{"compound": "Ga3Co3O8", "space_group": "No. 212", "system": "(100) surface plane", "method": "ML-DFT-r2SCAN", "tensile surface stress averaged over directions [N/m]": 0.2}
{"compound": "La4Ru2Cl", "space_group": "R-3m", "system": "(10-14) surface", "method": "ML-r²SCAN+rVV10", "tensile surface stress averaged over directions [N/m]": 0.6}